Estimates, from a fitted model

Columns: ML-estimated lattice parameter a [nm]; ML-estimated mean atomic volume [Å³/atom]; ML-estimated bulk modulus [GPa]
P6222 Mo0.948Al0.954P0.06Si1.038: 0.5001, 14.2, 173
I4$_{1}$/amd YbHoV$_{2}$O$_{8}$: 0.725, 13.1, 141
DyIn2Bi (No. 216): 0.4955, 27, 53
P4$_{3}$2$_{1}$2 MgNiS$_{2}$O$_{8}$: 0.666, 11.1, 71
Fd$\bar{3}$m Mg$_{0.4}$Zn$_{0.6}$Fe$_{2}$O$_{4}$: 0.861, 10.6, 178
I4/mmm LaCd$_{2}$Ge$_{2}$: 0.4435, 23, 65
I4/mmm Ba2Cu3(PO)2: 0.4131, 17.6, 70
I4/mmm La$_{1.8}$Ba$_{0.2}$NiS$_{4}$: 0.678, 22, 69
ErCu2Si2 (No. 139): 0.3950, 15.5, 119
P4/nmm CeLi$_{0.0288}$Cu$_{0.6912}$Bi$_{2.14}$: 0.5126, 27, 60
R-3m K6Na2SiH24W6O36: 0.952, 12.1, 28.7
R-3 CsNb0.4P0.6F6: 0.922, 17.8, 10.1
Ia$\bar{3}$d Ca$_{3}$Ge$_{0.1}$In$_{2}$O$_{12}$Si$_{2.9}$: 1.272, 11.7, 143
I4/mmm La0.1Ce0.9Co2P2: 0.4566, 14.9, 139
Fm$\bar{3}$m Ce$_{21}$Mn$_{8}$Bi$_{7}$C$_{12}$: 1.172, 22, 68
P4/mbm LaB$_{3.76}$P$_{0.24}$: 0.827, 11.7, 162
Im$\bar{3}$ CeC$_{4}$Si$_{12}$: 0.743, 14.8, 131
F$\bar{4}$3m HgSe$_{0.86}$S$_{0.14}$: 0.674, 27, 57
P4/mmm InPt5O: 0.3912, 14.8, 223
I4/mmm Ba3Ho2I2O5: 0.4340, 23, 51
Fm$\bar{3}$m Rb$_{3}$Re$_{3}$Se$_{4}$I$_{4}$: 1.162, 35, 15.6
TbTi3Fe4S12 (No. 204): 0.883, 17.5, 87
F$\bar{4}$3m O$_{7}$TeZn$_{4}$: 0.789, 11.2, 156
P6$_{3}$ La$_{3}$CoCrSe$_{7}$: 1.081, 24, 59
R3m SmKTe2: 0.4511, 36, 28.6
P4/nmm PtSbIn: 0.654, 22, 112
P4/nmm GdTiGa: 0.4192, 22, 71
P$\bar{3}$m1 Ca$_{2}$SrMnNb$_{2}$O$_{9}$: 0.5567, 12.6, 140
R$\bar{3}$m NaSbSeS: 0.5092, 25, 26.7
P4/nmm KLiLaNbO5: 0.5424, 14.2, 78
P6/mmm TmCo2.6Al0.4B2: 0.5435, 11.4, 190
P$\bar{6}$2m Hf$_{6}$Te$_{2}$Co: 0.798, 21, 124